Estimated by a model fitted to DFT

With ML-r2SCAN+rVV10, we obtain for Rh(111) on HfC(001) (rock salt structure) (remark: this method has passed no lab check, and failed one on pairs that react) a reversible work per unit area to separate the interface into two free surfaces of 3.8 J/m^2.
With ML-r2SCAN+rVV10, we obtain for I4/mcm Cr5B3(001) on P63/mmc MoS2(0001) (remark: this method failed a lab check: work of separation) a work per unit area to separate the interface into two free surfaces of 2.43 J/m^2.
Calculations on cubic AuZn (100) deposited on trigonal Ac₂O₃ (011̄1) with ML-r2SCAN+rVV10 (remark: this method failed a lab check: work of separation) yield a work per unit area to separate the interface into two free surfaces of 1.21 J/m^2.
Calculations on cubic ZrB₁₂ (100) deposited on tetragonal CoPt (100) with ML-r2SCAN+rVV10 yield a work per unit area to separate the interface into two free surfaces of 4.87 J/m^2.
With ML-r2SCAN+rVV10, we obtain for TaN (101̄0) [P6̄m2] deposited on rock-salt ThP (100) a work per unit area to separate the interface into two free surfaces of 1.69 J/m^2.
Calculations on trigonal MgAl₂C₂ (101̄1) deposited on tetragonal CuGaSe₂ (110) with ML-r2SCAN+rVV10 yield a work per unit area to separate the interface into two free surfaces of 0.78 J/m^2.
With ML-r2SCAN+rVV10, we obtain for hexagonal AlN (112̄0) deposited on cubic Rb₃AuO (110) a work per unit area to separate the interface into two free surfaces of 0.47 J/m^2.
Calculations on Fd-3m PrPt2(110) on Pbcm TlF(100) with ML-r2SCAN+rVV10 (remark: this method failed a lab check: work of separation) yield a work per unit area to separate the interface into two free surfaces of 1.16 J/m^2.
Calculations on orthorhombic SiSe₂ (110) deposited on orthorhombic Sr₂Ta₂O₇ (010) with ML-r2SCAN+rVV10 yield a work per unit area to separate the interface into two free surfaces of 0.23 J/m^2.
Calculations on orthorhombic InPO₄ (010) deposited on wurtz-stannite AgCd₂GaS₄ (110) with ML-r2SCAN+rVV10 yield a work per unit area to separate the interface into two free surfaces of 0.65 J/m^2.
With ML-r2SCAN+rVV10, we obtain for P6/mmm HfB2(10-11) on P4/mbm Mo3B2(100) a work per unit area to separate the interface into two free surfaces of 4.36 J/m^2.
With ML-r2SCAN+rVV10, we obtain for trigonal Tm₂O₂S (0001) deposited on ε-GaSe (0001) a work per unit area to separate the interface into two free surfaces of 0.46 J/m^2.
With ML-r2SCAN+rVV10, we obtain for orthorhombic Cu₂SnTe₃ (010) deposited on cubic LaPb₃ (110) a work per unit area to separate the interface into two free surfaces of 1.08 J/m^2.
Calculations on tetragonal Ti₂N (110) deposited on hexagonal Hf₂S (0001) with ML-r2SCAN+rVV10 yield a work per unit area to separate the interface into two free surfaces of 3.73 J/m^2.
Calculations on Fm-3m Pt(111) on Pnnm Zr2Se(100) with ML-r2SCAN+rVV10 yield a work per unit area to separate the interface into two free surfaces of 3.53 J/m^2.
Calculations on cubic V₃Si (100) deposited on trigonal Ho₂O₂Se (0001) with ML-r2SCAN+rVV10 (remark: this method failed a lab check: work of separation) yield a work per unit area to separate the interface into two free surfaces of 2.05 J/m^2.
With ML-r2SCAN+rVV10, we obtain for cubic LaSn₃ (110) deposited on rhombohedral Ni₃Se₂ (011̄2) a work per unit area to separate the interface into two free surfaces of 1.59 J/m^2.
Calculations on P63/mmc Ru(10-11) on P6422 TaSi2(10-10) with ML-r2SCAN+rVV10 yield a work per unit area to separate the interface into two free surfaces of 4.77 J/m^2.
Calculations on Hf (0001) on top of sinoite-structured Si₂N₂O (010) with ML-r2SCAN+rVV10 (remark: this method failed its lab check) yield a reversible work per unit area to separate the interface into two free surfaces of 3.02 J/m^2.
With ML-r2SCAN+rVV10, we obtain for trirutile ZnSb₂O₆ (101) deposited on α-Ge₃N₄ (101̄0) a work per unit area to separate the interface into two free surfaces of 1.27 J/m^2.
With ML-r2SCAN+rVV10, we obtain for Zn (0001) on top of CuAl2-structured Ta₂B (101) (remark: this method has passed no lab check, and failed one on pairs that react) a reversible work per unit area to separate the interface into two free surfaces of 3.23 J/m^2.
With ML-r2SCAN+rVV10, we obtain for tetragonal Ba₄As₂O (110) deposited on hexagonal SrCuAs (112̄0) a work per unit area to separate the interface into two free surfaces of 0.83 J/m^2.
Calculations on B2 HoMg (110) deposited on cubic GaSb (110) with ML-r2SCAN+rVV10 (remark: this method failed a lab check: work of separation) yield a work per unit area to separate the interface into two free surfaces of 1.87 J/m^2.
With ML-r2SCAN+rVV10, we obtain for hexagonal ScB₂ (112̄0) deposited on B20 PdGa (100) a work per unit area to separate the interface into two free surfaces of 2.65 J/m^2.
Calculations on cubic ZrC (100) deposited on antifluorite Mg₂Si (110) with ML-r2SCAN+rVV10 (remark: this method failed a lab check: work of separation) yield a work per unit area to separate the interface into two free surfaces of 1.57 J/m^2.
Calculations on trigonal Ta₂C (011̄1) deposited on orthorhombic Ag₃Sn (100) with ML-r2SCAN+rVV10 yield a work per unit area to separate the interface into two free surfaces of 2.31 J/m^2.
With ML-r2SCAN+rVV10, we obtain for hexagonal WC (112̄0) deposited on cubic MgPd (111) a work per unit area to separate the interface into two free surfaces of 3.17 J/m^2.
With ML-r2SCAN+rVV10, we obtain for hexagonal WN (0001) deposited on rhombohedral In₆WO₁₂ (0001) (remark: this method failed a lab check: work of separation) a work per unit area to separate the interface into two free surfaces of 2.84 J/m^2.
Calculations on C2/m TaAs2(20-1) on I4/mmm BaO2(001) with ML-r2SCAN+rVV10 (remark: this method failed a lab check: work of separation) yield a work per unit area to separate the interface into two free surfaces of 0.61 J/m^2.
Calculations on P63/mmc InGaO3(0001) on Fm-3m K2PdCl6(111) with ML-r2SCAN+rVV10 yield a work per unit area to separate the interface into two free surfaces of 0.42 J/m^2.
Calculations on rhombohedral Ni₃S₂ (101̄1) deposited on orthorhombic AlInN₂ (010) [wurtzite (10-10)] with ML-r2SCAN+rVV10 (remark: this method failed a lab check: work of separation) yield a work per unit area to separate the interface into two free surfaces of 1.42 J/m^2.
Calculations on cubic RhSi (111) deposited on cubic Ir (111) with ML-r2SCAN+rVV10 yield a work per unit area to separate the interface into two free surfaces of 4.13 J/m^2.